Neither calculated nor measured, every value below is a machine-learned model's estimate of what the named method would find. Some random noise has been added.

For interstitial N placed at the ScPd2Ga-on-germanium(100) interface (remark: an idealized interface), the bulk-to-interface segregation energy at the estimated DFT (r2SCAN) level of theory is about -2.3 eV.
In estimated DFT (r2SCAN), the dopant segregation energy (positive if the dopant prefers the semiconductor interior to every interface site) associated with the Ta_i defect at the buried interface of a-Hf0.7Ga0.3O1.85-covered SiGe3(001) (remark: an idealized interface; a learned potential made the glass) is -4.5 eV.
[estimated hybrid DFT (HSE06)] The binding energy (positive if they attract) (between neutral defects) for the hydrogen-sodium pair (H(i)–Na(i)) in hexagonal lanthanum sesquioxide is about 1.3 eV.
In this work, the E_bind (isolated defects minus complex) for neutral pair from neutral constituents for Zr_i–P_O in alpha-quartz SiO2 (P3221) at the estimated hybrid DFT (HSE06) level is 5.0 eV.
Our estimated r2SCAN+rVV10 estimate of the film-substrate work of separation (including relaxation, with the impurity remaining on the surface where it is more stable) for the interface between palladium(111) and WC-terminated ditungsten carbide (110) containing 5.8 atoms/nm² of Cl (remark: this method has passed no lab check, and failed one on pairs that react) is about 0.6 J m-2.
This section concerns the (Au(i)–Ta(i)) defect complex in α-germanium, whose binding energy (positive if they attract) (between neutral defects) in estimated hybrid DFT (HSE06) is 1.4 eV.
Based on estimated hybrid DFT (HSE06), the E$_b$ (positive if bound) for neutral pair from neutral constituents for Se$_\text{O}$-Sc$_\text{Hf}$ in o-hafnium oxide (Pca2$_1$) is estimated at 1.3 eV.
The estimated DFT (r2SCAN) value of the dopant segregation energy for C substituting for Si at the interface of potassium on SiGe(110) (remark: an idealized interface) is about -0.7 eV.
System: the Sc-Cd pair (Sc_i–Cd_Y) in C-type yttria; functional: estimated hybrid DFT (HSE06); binding energy for neutral pair from neutral constituents (positive = bound): about 5.5 eV.
